Every entry in this file is a machine-learned estimate of what the listed functional would return, not a calculated or measured result. Some random noise has been added.

For reference, the ML-r2SCAN+rVV10 relaxed separation work for the Co(0001)/ZrO2(001) (tetragonal zirconia structure) interface with an amount of O equivalent to 2/3 ML (remark: this method failed a lab check: a work of adhesion's change between two substrates) is 0.3 J/m².
The entry for the Al(111)/B-ended AlB2(0001) (aluminium diboride structure) stack with Cr at an areal density of 11.8 nm^-2 between the layers (remark: this method has passed no lab check, and failed one on pairs that react) records the ML-r2SCAN+rVV10 work of separation after relaxation as about 4.4 J/m2.
Evaluating the relaxed separation work (lower of the values for leaving the impurity on the film or on the substrate) for a layer of Sn(100) on a substrate of W-ended tungsten carbide-type WC(0001) with a sheet density of 7.4e14 O atoms per cm² sandwiched between them (remark: not checked against measurements) with ML-r2SCAN gives about 0.6 J/m2.
The short answer is that the ML-r2SCAN+rVV10 relaxed interfacial work of separation for rock salt-type HfC(001) covered first with 3.7 atoms/nm² of B and then with Ti(0001) (remark: this method has passed no lab check, and failed one on pairs that react) is about 3.74 J/m2.
